These calculated values have been blurred a little, so none is exact

Hf0.5Zr0.5O2 in hafnia's polar orthorhombic form, with Hf and Zr in alternate (001) planes, La in place of one Hf atom; approximate HSE06; 0/-1 level, VBM-referenced 0.9 eV
cubic BAs (F-43m), Be occupying one B site adjacent to a vacancy on the B sublattice; approximate HSE06; pair binding energy (Be_B(-1) + v_B(-2) → Be_B–v_B(-3)) -0.04 eV
diamond cubic Si (Fd-3m), substitutional indium on the silicon sublattice paired with a cobalt interstitial; approximate HSE06; binding energy (positive if they attract) (between neutral defects) 1.96 eV
TiO2 (P42/mnm), S on the O site paired with a O vacancy in the +2 charge state, rutile; approximate r2SCAN; long-range migration barrier (within the (0 0 1) plane) 1.8 eV
monoclinic HfO2, nearest-neighbour pair of Sn substituting for Hf and C occupying one O site; approximate HSE06 (remark: the host may rearrange around C_O–Sn_Hf(+6); C_O–Sn_Hf(+6) may not be converged; the host may rearrange around C_O(+6); C_O(+6) may not be converged); fixed-charge binding energy (q = +6) -0.35 eV
zircon-type HfSiO4, B at a Si site next to substitutional F on the O sublattice; approximate HSE06; transition level above valence band (0/-2) 6.78 eV
MgO (Fm-3m), vacant magnesium site paired with a H_i interstitial; approximate HSE06; pair binding energy at total charge -1 2.39 eV
corundum (Al2O3), yttrium at an aluminum site; approximate HSE06; ε(+1/0) referenced to the valence band edge 0.26 eV
wurtzite GaN, Mg in place of one Ga atom beside As substituting for N; approximate HSE06 (remark: As_N–Mg_Ga can rearrange into a lower defect); 0/-1 thermodynamic level (from VBM) 1.16 eV
InGaZnO4 (P2/m), O vacancy and the Ga monovacancy side by side, an ordered alloy; approximate HSE06 (remark: v_Ga can rearrange into a lower defect); binding energy (attraction positive) for v_Ga(-3) + v_O(+2) → v_Ga–v_O(-1) 2.98 eV
m-ZrO2, C_O-Y_Zr complex; approximate HSE06; location of ε(-1/-3) above the valence band edge 3.16 eV
Ga2O3, K_i in charge state +1, β-phase; approximate r2SCAN; migration enthalpy (along [0 1 0]) 0.84 eV
BeO, Na_Be with a neighbouring V_Be in charge state -3, wurtzite; approximate HSE06 (remark: The guest and the vacancy have formal charges of one sign, so they may repel, and be kept together only by the definition); migration energy (within the (0 0 1) plane) 1.68 eV
hexagonal La2O3, substitutional N on the O sublattice paired with N replacing an O atom; approximate HSE06 (remark: the host may rearrange around N_O(+2); a level of N_O–N_O may be missing); fixed-charge binding energy for N_O(0) + N_O(+2) → N_O–N_O(+2) 3.4 eV
germanium, first-neighbour pair formed by interstitial O and N substituting for Ge; approximate HSE06; binding energy (positive if they attract) (Fermi level at the conduction band's bottom) 0.69 eV
wurtzite ZnO (P63mc), complex of copper on the zinc site and nitrogen substituting for oxygen; approximate HSE06; complex binding energy, Cu_Zn(0) + N_O(-1) → Cu_Zn–N_O(-1) 0.27 eV
bixbyite In2O3, N substituting for O as a nearest neighbour of Zn substituting for In; approximate HSE06; complex binding energy, N_O(+3) + Zn_In(-1) → N_O–Zn_In(+2) 2.57 eV
wurtzite AlN, Sc at an Al site paired with Y replacing an Al atom; approximate HSE06; ε(+1/0) − E_V 0.1 eV
cubic CdTe, 1NN complex of substitutional Cl on the Te site with a single Ag atom replacing Cd; approximate HSE06; binding energy (positive if they attract) (Fermi level at the valence band's top) 0.25 eV
GeO2 (P42/mnm), Pd migration by the interstitial mechanism, rutile, charge 0; approximate r2SCAN; activation energy for migration (along [0 0 1]) 0.01 eV
4H-SiC (P63mc), S on C's site next to interstitial O; approximate HSE06 (remark: at or just beyond a band edge in HSE06); 0/-1 level relative to the VBM 3.69 eV
SnO2 (P42/mnm), Ta migration by the interstitial mechanism, rutile, charge +5; approximate r2SCAN (remark: r2SCAN's barrier changed by -0.42 eV from the smaller supercell to the larger, so it may not be converged in the cell's size; The lowest form's or the saddle's largest moves, in the smaller cell and then in HSE06, add up to over 0.8 Å, so HSE06's value is less sure); activation energy for migration (along [1 0 0]) 1.59 eV
α-quartz SiO2 (P3221), nearest-neighbour pair of the C-on-O substitution and H at an interstitial site; approximate HSE06; 0/-1 level, VBM-referenced 5.19 eV
ZB InP, nearest-neighbour pair of a single C atom replacing P and a single P vacancy; approximate HSE06; binding energy for C_P(-1) + v_P(+1) → C_P–v_P(0) 0.29 eV